TiO₂ (101) (I4₁/amd) contacted by Ti₂C (111) (Fd3̄m) by ML-r²SCAN+rVV10 with HSE06 band edges (remark: this method failed a lab check) → n-type SBH 0.09 eV
I4/mmm Pt2Si(112) on F-43m ZnTe(100) by ML-r²SCAN+rVV10 with HSE06 band edges (remark: this method failed a lab check) → n-type SBH 1.52 eV
CdTe (110) (F4̄3m) contacted by ZrSi (001) (Cmcm) by ML-r²SCAN+rVV10 with HSE06 band edges (remark: this method failed a lab check) → n-type SBH 0.16 eV
Im-3m Nb(110) on Fm-3m MgSe(100) by ML-r²SCAN+rVV10 with HSE06 band edges (remark: this method failed a lab check) → n-type SBH -0.15 eV